{"formula": "HfScIrPd", "sg": "#216", "xc": "ML-r2SCAN", "DOS(EF) [per eV per atom]": 0.57}
{"formula": "BaRhPt2", "sg": "Cmcm", "xc": "ML-r2SCAN", "DOS(EF) [per eV per atom]": 0.67}
{"formula": "CuCoRhIn", "sg": "#109", "xc": "ML-r2SCAN", "DOS(EF) [per eV per atom]": 0.40}
{"formula": "Au6InSb", "sg": "#25", "xc": "ML-r2SCAN", "DOS(EF) [per eV per atom]": 0.29}
{"formula": "Cr4Si2Ag9Au36", "sg": "P4/mmm", "xc": "ML-r2SCAN", "DOS(EF) [per eV per atom]": 0.28}
{"formula": "Al2Zn3NiAgPd3", "sg": "#13", "xc": "ML-r2SCAN", "DOS(EF) [per eV per atom]": 0.33}
{"formula": "La2ZrCrO4", "sg": "#65", "xc": "ML-r2SCAN", "DOS(EF) [per eV per atom]": 0.20}
{"formula": "Ba2PdGe", "sg": "#164", "xc": "ML-r2SCAN", "DOS(EF) [per eV per atom]": 0.47}
{"formula": "Ti8CuSi2", "sg": "#12", "xc": "ML-r2SCAN", "DOS(EF) [per eV per atom]": 0.7}
{"formula": "La3BiN", "sg": "#194", "xc": "ML-r²SCAN+rVV10", "DOS(EF) [per eV per atom]": 0.66}
{"formula": "YSc3Au2", "sg": "#26", "xc": "ML-r2SCAN", "DOS(EF) [per eV per atom]": 0.69}
{"formula": "Pd2Zn7", "sg": "P-3m1", "xc": "ML-r2SCAN", "DOS(EF) [per eV per atom]": 0.23}
{"formula": "Lu3Si4", "sg": "#63", "xc": "ML-r2SCAN", "DOS(EF) [per eV per atom]": 0.29}
{"formula": "Al2NiPt3Ge4", "sg": "#115", "xc": "ML-r2SCAN", "DOS(EF) [per eV per atom]": 0.40}
{"formula": "CaAu6Ag2", "sg": "#164", "xc": "ML-r2SCAN", "DOS(EF) [per eV per atom]": 0.28}
{"formula": "Nb2CSe2", "sg": "#166", "xc": "ML-r2SCAN", "DOS(EF) [per eV per atom]": 0.20}
{"formula": "Ba3Zn9Al2", "sg": "#71", "xc": "ML-r2SCAN", "DOS(EF) [per eV per atom]": 0.46}
{"formula": "PdCuZn2", "sg": "#123", "xc": "ML-r2SCAN", "DOS(EF) [per eV per atom]": 0.32}
{"formula": "Ti3Mo7Se4S10", "sg": "#164", "xc": "ML-r2SCAN", "DOS(EF) [per eV per atom]": 0.27}
{"formula": "Rh3Pt7Au2", "sg": "#166", "xc": "ML-r2SCAN", "DOS(EF) [per eV per atom]": 1.1}
{"formula": "Y2MnIn3", "sg": "#166", "xc": "ML-r2SCAN", "DOS(EF) [per eV per atom]": 0.58}
{"formula": "Ag3Ga2Al", "sg": "#59", "xc": "ML-r2SCAN", "DOS(EF) [per eV per atom]": 0.25}
{"formula": "HfTiSb4", "sg": "#97", "xc": "ML-r²SCAN+rVV10", "DOS(EF) [per eV per atom]": 0.22}
{"formula": "Sc7GaCu7Mo8Pd", "sg": "#156", "xc": "ML-r2SCAN", "DOS(EF) [per eV per atom]": 0.58}